These calculated values have been blurred a little, so none is exact

Al2O3 (R-3c), Sc migration by the vacancy mechanism, corundum, on Al's site, paired with a vacancy of Al, charge -3; approximate DFT-HSE06; migration barrier in all three dimensions 2.9 eV
hafnon (HfSiO4), defect pair of P at the Si position and a Si vacancy; approximate DFT-HSE06 (remark: P_Si–v_Si(-3) may not be converged; P_Si–v_Si can rearrange into a lower defect; v_Si(-4) may not be converged; v_Si can rearrange into a lower defect); association energy (E_F = E_v + E_g/2, positive means attraction) 0.63 eV
ZnTe (F-43m, cubic), defect pair of Al at the Zn position and the H interstitial; approximate DFT-HSE06; transition level (2+/0) above E_v 0.34 eV
wurtzite AlN (P63mc), C on N's site next to Hf on Al's site; approximate DFT-HSE06; acceptor level (0/−) above E_v 5.76 eV
hexagonal La2O3 (P-3m1, trigonal), defect pair of an O vacancy and an O vacancy; approximate DFT-HSE06 (remark: v_O–v_O(+4) may not be converged); transition level (4+/3+) above E_v 3.51 eV
garnet Y3Al5O12 (Ia-3d, cubic), B interstitial migration, q = +3; approximate DFT-HSE06; migration barrier in all three dimensions 1.86 eV
2H-MoS2, defect pair of Cl at the S position and O at the S position; approximate DFT-HSE06; donor level (+/0) above E_v 1.5 eV
m-HfO2, defect pair of N at the O position and the Cu interstitial; approximate DFT-HSE06; association energy (neutral pair from neutral constituents, positive means attraction) 4.7 eV
β-Ga2O3 (C2/m, monoclinic), Ni interstitial migration, q = +2, unpaired electrons: 2; approximate DFT-HSE06; ΔE_m ([0 1 0] direction) 0.29 eV
zinc-blende GaP (F-43m), Zn on Ga's site next to interstitial H; approximate DFT-HSE06; transition level (0/2−) above E_v 1.81 eV
zinc-blende SiGe (F-43m), C on Si's site next to a vacancy of Ge, an ordered alloy; approximate DFT-HSE06 (remark: C_Si–v_Ge(-1) can rearrange into a lower defect; C_Si(0) can rearrange into a lower defect; v_Ge(-1) can rearrange into a lower defect); association energy (E_F = E_v + E_g/2, positive means attraction) 0.54 eV
tetragonal SrTiO3 (I4/mcm, tetragonal), Mn interstitial migration, q = +3, unpaired electrons: 4; approximate DFT-r2SCAN; migration barrier in all three dimensions 1.51 eV